These notes report only estimates from a machine-learned model of what the named methods would give, not calculations or measurements. Some random noise has been added.

Turning to Zn(0001)/FeB-type HfSi(111) with an amount of F equivalent to 3/4 ML between film and substrate (remark: this method has passed no lab check, and failed one on pairs that react), the estimated r2SCAN+rVV10 relaxed separation energy per unit area amounts to about 0.5 J/m2.
The estimated r2SCAN+rVV10 number for the film-substrate work of separation (including relaxation, with the impurity remaining on the surface where it is more stable) of an interface holding 4.8 atoms/nm² of O between TiN(001) and CrB-type NbB(010) (remark: this method has passed no lab check, and failed one on pairs that react) is 1.7 J/m2.
The estimated HSE06 result for the pair binding strength (energy by which the neutral pair lies below its separate neutral constituents) of a complex of Zr occupying one B site and the Zn_B substitutional defect at nearest-neighbour separation in zinc-blende BAs is 1.87 eV.
The estimated r2SCAN work of separation (relaxed, with the impurity staying on whichever surface gives the lower energy) for Sn(100) in contact with Ti-ended 312 MAX-type Ti3SiC2(0001) across an interface containing 6.2e14 F atoms per square centimetre (remark: not checked against measurements) is 1.03 J/m².
The estimated HSE06 functional places the binding energy (drop in energy from two distant neutral defects to one neutral pair) for the Ta interstitial as a nearest neighbour of interstitial C in SiGe at about 1.64 eV.
The dopant segregation energy (positive if the dopant prefers the semiconductor interior to every interface site) that estimated r2SCAN assigns to the S_Ge substitutional defect at the buried interface of NbSi2-covered Ge(110) (remark: an idealized interface) is -3.1 eV.
Turning to one O atom in place of a host C atom adjacent to a single As atom replacing C in 4H-SiC, the estimated HSE06 neutral complex binding energy amounts to about 0.7 eV.
Note on substitutional Sb on the O site next to Sn substituting for Sc in bixbyite Sc2O3 (remark: all defects neutral): defect-defect binding energy with estimated HSE06 is about 2.92 eV.
